KRb₂Bi₃P₆O₂₁ [P1]; ML-r2SCAN shifted to the HSE06 gap; long-wavelength limit of the optical refractive index n∞ 1.74
Na₂GeO₃ (sodium germanate) [Pnma]; ML-r2SCAN shifted to the HSE06 gap; long-wavelength limit of the optical refractive index n∞ 1.62
RbGaI3Br [P1]; ML-r2SCAN+rVV10 shifted to the HSE06 gap; long-wavelength limit of the optical refractive index n∞ 1.89
YCrTeO₆ [P-31c]; ML-r2SCAN+U shifted to the HSE06 gap; long-wavelength limit of the optical refractive index n∞ 1.93